Pd (001) on Ta-ended Ta2N (10−11) (ε-Fe2N type) by ML-r2SCAN+rVV10 (remark: this method failed a lab check) => interfacial work of separation 5.42 J/m2
SrNi2Zn (P63/mmc), neutral Ni vacancy, Ni-rich by ML-DFT-r2SCAN => energy of formation 0.68 eV
Nb3InB2 (P63/mmc), Nb and B on each other's sites, charge: 0 by ML-DFT-r2SCAN => defect formation energy E_form of a closely spaced antisite pair 5.93 eV
Ge4(CO3)Cl6·H2O (P21/m) by ML-r2SCAN+rVV10 => G 7.4 GPa
Ag (Fm-3m, no. 225), dilute limit of Tm doping by ML-DFT-r2SCAN => impurity solution energy relative to its pure element -0.51 eV
GaAlTe3 (Cm), (010) surface by ML-r2SCAN+rVV10 => VBM depth below vacuum 5.21 eV
Zr2FeN (P6/mmm) by ML-DFT-r2SCAN => plasma frequency ω_p 2.75 eV
monolayer GaSe on TiC(100) by ML-r2SCAN+rVV10 => unrelaxed interfacial cleavage energy 0.40 J/m2
melt-quenched amorphous germanium-silicon-tellurium-selenium (35 at.% Ge, 11 at.% Si, 36 at.% Te and 18 at.% Se) by ML-r2SCAN+rVV10 (remark: a learned potential made the glass) => density 4.84 g cm⁻³
Ir (001) on BaO (001) (rock salt type) by ML-r2SCAN+rVV10 with HSE06 band edges => E_c − E_F at the interface 1.61 eV
amorphous La54Ga39Te5Zr2 oxide by ML-r2SCAN with HSE06's shift (remark: a learned potential made the glass; this method failed a lab check) => predicted E_g (Tauc) 4.48 eV
Ba2Pt6O13 (C2/m), Ba migration by the interstitial mechanism, charge: 2, path: the easiest by ML-HSE06 on a learned potential's paths => migration barrier 2.17 eV
Si (001) with an IrGa overlayer, with Sb segregated at the interface by ML-r2SCAN with HSE06 band edges (remark: this method failed a lab check) => E_c − E_F at the interface 0.47 eV
KTcBrCl6 (C2, no. 5) by ML-r2SCAN+rVV10 => G 5.5 GPa
amorphous zirconium-tantalum-silicon (67 at.% Zr, 6 at.% Ta and 27 at.% Si) by ML-DFT-r2SCAN (remark: a learned potential made the glass; the modulus is about 15% above a fully relaxed glass's) => elastic modulus 117 GPa
SmCoSb2 (C222_1, no. 20), (131) face by an ML model of the study of adsorption in HSE06 (starting from r2SCAN's structures) => CO adsorption energy (HSE06) -1.83 eV